# ML estimates

ML-r²SCAN+rVV10 predicts that amorphous Nb0.64Ti0.19La0.17O2.235 (remark: a learned potential made the glass) has a per-atom formation energy of -3.1 eV atom⁻¹. ML-r²SCAN with HSE06's shift predicts that amorphous S38Sb5Te57 (remark: a learned potential made the glass; this method failed a lab check) has a predicted band gap energy by the Tauc method of 0.6 eV.